Machine-learning estimates, not calculations

When Re on Al's site next to interstitial Mn in wurtzite AlN (P63mc) is calculated with ML-predicted HSE06, the binding energy in the neutral charge state is 1.21 eV.
We ran ML-estimated HSE06 on substitutional C on the Ca site in the first coordination shell of one Cr atom in an interstitial position in CaF2 (Fm-3m) (remark: shallow levels aren't counted) and found that its E_C − ε(+1/0) is 4.01 eV.
We ran ML-estimated HSE06 on a Se_P substitution next to selenium substituting for phosphorus in zinc-blende GaP and found that its Fermi-level-dependent binding energy at mid-gap is -0.36 eV.
When the O-on-C substitution with Li at an interstitial site as its nearest neighbour in 4H-SiC (P63mc) is calculated with estimated HSE06 (remark: shallow levels aren't counted), the +1/0 level, VBM-referenced is 3.07 eV.
We ran ML-HSE06 on the C_O-N_i complex in hexagonal La2O3 and found that its binding energy (positive if they attract) (C_O(+2) + N_i(-1) → C_O–N_i(+1)) is 2.41 eV.
When the Hf_Ga-Mn_i complex in wurtzite GaN (P63mc) is calculated with estimated HSE06 (remark: shallow levels aren't counted), the thermodynamic +3/+2 level above the valence band is 1.03 eV.
When the nearest-neighbour pair of the Sn_In substitutional defect and substitutional K on the In site in bixbyite In2O3 is calculated with estimated HSE06, the complex binding energy, K_In(+1) + Sn_In(+1) → K_In–Sn_In(+2) is 0.11 eV.
We ran estimated HSE06 on the 1NN complex of the W-on-Mo substitution with the Cl_S substitutional defect in 2H-MoS2 (P63/mmc) and found that its binding energy for E_F pinned at the conduction band's bottom is 0.06 eV.
We ran ML-predicted HSE06 on the Nb_Hf-Mn_i pair in monoclinic HfO2 (remark: shallow levels aren't counted) and found that its transition level above valence band (+1/0) is 3.64 eV.
When the Mn_Zn-W_Zn pair in zinc-blende ZnS is calculated with ML-HSE06, the binding energy (positive if they attract) (between neutral defects) is 0.4 eV.
We ran estimated r2SCAN on Nb migration by the vacancy mechanism in MgO (Fm-3m) (rock-salt, on Mg's site, paired with a vacancy of Mg, charge -2) and found that its rate-limiting migration barrier is 2.93 eV.
When mobile interstitial Fe carrying total charge +2 in rhombohedral LiTaO3 is calculated with ML-r2SCAN, the migration energy is 1.64 eV.